Surrogate-model predictions (not simulated directly)

ML-r2SCAN shifted to the HSE06 gap run on MgIn2Se2S2 (#1) finished: Abbe no. = 10
ML-r2SCAN+rVV10 run on Ga(010) bonded to TaN-ended Ta2N(−12−11) (ε-Fe2N structure) (remark: this method failed a lab check) finished: wetting angle = 4 °
ML-r2SCAN+rVV10 run on In6As4Al9 (P21) finished: total magnetic moment per atom = 0.00 Bohr magnetons per atom
ML-DFT (r2SCAN) run on La10Zr3ScN13 (P-4) finished: interband ε_2 at 1 eV = 7
ML-r2SCAN+rVV10 run on Mn2As3 (C2/m) finished: spectral position of the reflectivity minimum = 467 nm
ML-r2SCAN+rVV10 and r2SCAN run on Be2Sn2SbP3 (C2) finished: electron polaron effective mass = 0.32 m0
ML-r2SCAN+SOC run on AlPS2Cl4 (Pna21) finished: r2SCAN E_g w/ SOC = 3.0 eV
ML-hybrid DFT (HSE06) run on ScVO4(010) surface (#60), from the bulk band edges finished: electron affinity = 5.0 eV